1. SiO<sub>2</sub>(101) [I-42d] with a trigonal Ti<sub>2</sub>O(10-10) overlayer: ML-r2SCAN+rVV10 with HSE06 band edges (remark: this method failed a lab check) n-type Schottky barrier height 2.4 eV
2. Ca2ZrGa2 (P4/mbm): ML-r²SCAN bulk modulus B 52 GPa
3. non-crystalline SiYTaON (14.4 at.% Si, 14 at.% Y, 7.6 at.% Ta, 54.4 at.% O and 9.6 at.% N): an ML model of a learned potential density ρ 4.9 g cm⁻³
4. TcRh3 (P63/mmc), (10-12) surface: ML-r²SCAN surface energy 2.7 J m⁻²
5. non-crystalline SiScSrYON (19.9 at.% Si, 11.4 at.% Sc, 4.9 at.% Sr, 4.5 at.% Y, 40.9 at.% O and 18.4 at.% N): an ML model of a learned potential density ρ 3.5 g cm⁻³
6. hexagonal Ru(10-10) grown on orthorhombic SrNbO<sub>3</sub>(010): ML-r2SCAN+rVV10 (remark: this method failed a lab check) work of separation 3.2 J m⁻²
7. RbTl<sub>3</sub>Sn<sub>2</sub>Se<sub>4</sub>O<sub>16</sub> (P2<sub>1</sub>): ML-HSE predicted E<sub>gap</sub> 4.4 eV
8. LaScNb6O12 (P-31m): ML-r2SCANh static dielectric constant 17
9. Sr<sub>0.5</sub>Ca<sub>0.5</sub>SnO<sub>3</sub>/PbTiO<sub>3</sub>, coherently strained to (001)-oriented Ca<sub>0.5</sub>Pb<sub>0.5</sub>SnO<sub>3</sub>: an ML model of a dielectric-dependent hybrid + SOC (remark: this method failed a lab check) barrier height for electrons going from Sr<sub>0.5</sub>Ca<sub>0.5</sub>SnO<sub>3</sub> to PbTiO<sub>3</sub> -0.4 eV
10. KSr<sub>3</sub>RuO<sub>6</sub> (R-3c): ML-r²SCAN static dielectric constant 14
11. Se<sub>2</sub>S<sub>4</sub> (P2<sub>1</sub>/c): ML-r2SCAN+rVV10 predicted E<sub>gap</sub> 1.9 eV
12. KAgCrO<sub>4</sub> (P2<sub>1</sub>/m): ML-r²SCAN static dielectric constant 8
13. amorphous Si27As13Te40Se20: ML-r2SCAN+D3 (remark: a learned potential made the glass) ΔE<sub>f</sub> -0.1 eV atom⁻¹
14. In(101) deposited on BaO-terminated BaSnO<sub>3</sub>(001) (cubic perovskite type): ML-r2SCAN+rVV10 with HSE06 band edges n-type Schottky barrier height -0.5 eV
15. K<sub>10</sub>Ti<sub>5</sub>Cd<sub>3</sub>Hg<sub>2</sub>Se<sub>20</sub> (I-42m): ML-r²SCAN predicted E<sub>gap</sub> 1.9 eV
16. non-crystalline Se-As-Te-Sb (23 at.% As, 12 at.% Te and 8 at.% Sb, balance Se): ML-r2SCAN+D3 (remark: a learned potential made the glass) predicted bandgap energy with band tails omitted 1.4 eV